Machine-learning estimates, not calculations

| Crystal | Method | Remark | Work of separation [J/m²] |
|---|---|---|---|
| Sr(111)/MgB-terminated aluminium diboride-type MgB2(10−14) interface | surrogate r²SCAN+rVV10 | this method has passed no lab check, and failed one on pairs that react | 1.7 |